According to ML-r2SCAN+rVV10, BiSr₂Ba₂SbO [I4mm, no. 107] has a hole eff. mass (ab plane) of 0.20 m_e.
According to ML-r2SCAN, Er2H4Po [R-3m] has a hole eff. mass (ab plane) of 0.18 m_e.